Surrogate-model predictions

| Compound | Method | Remark | Work of separation [J/m²] |
|---|---|---|---|
| film of Ti<sub>2</sub>Se (100) on LiPb (11-20) | ML-estimated r²SCAN+rVV10 | - | 1.69 |
| I4/mmm TiH2(101) on Pm-3m FeNi3(110) | ML-estimated r²SCAN+rVV10 | - | 3.56 |
| film of Y<sub>5</sub>Si<sub>3</sub> (10-10) on diniobium carbide (100) | ML-estimated r²SCAN+rVV10 | - | 3.37 |
| Pm-3m PaIr3(111) on Fm-3m Ba2MgWO6(111) | ML-estimated r²SCAN+rVV10 | this method failed a lab check: work of separation | 2.23 |
| film of AlTi<sub>4</sub>N<sub>3</sub> (0001) on tungsten disilicide (110) | ML-estimated r²SCAN+rVV10 | - | 5.21 |
| Fm-3m ScSb(100) on R-3c Al2O3(0001) | ML-estimated r²SCAN+rVV10 | this method failed a lab check: work of separation | 1.1 |
| film of palladium (111) on cadmium telluride (111)A | ML-estimated r²SCAN+rVV10 | this method failed a lab check: work of separation | 1.5 |
| film of niobium monoboride (111) on lithium (110) | ML-estimated r²SCAN+rVV10 | - | 2.17 |
| film of TiAlN<sub>2</sub> (001) [rock salt (100)] on copper germanide (001) | ML-estimated r²SCAN+rVV10 | - | 2.05 |
| film of Cu<sub>15</sub>Si<sub>4</sub> (100) on barium telluride (100) | ML-estimated r²SCAN+rVV10 | this method failed a lab check: work of separation | 1.04 |
| Cmcm InBr(110) on P-4m2 CdZnTe2(100) [zincblende (110)] | ML-estimated r²SCAN+rVV10 | - | 0.59 |
| Pm-3m SrHg(110) on R-3m Ba3P2O8(0001) | ML-estimated r²SCAN+rVV10 | this method failed a lab check: work of separation | 0.47 |
| film of tetragonal barium titanate (100) on ScNiBi (100) | ML-estimated r²SCAN+rVV10 | - | 1.69 |
| film of SrPd<sub>2</sub> (111) on hafnium (0001) | ML-estimated r²SCAN+rVV10 | - | 2.67 |
| film of TbZn (100) on titanium aluminide (101) | ML-estimated r²SCAN+rVV10 | - | 2.97 |
| film of titanium monoboride (001) on vanadium diboride (10-12) | ML-estimated r²SCAN+rVV10 | - | 6.52 |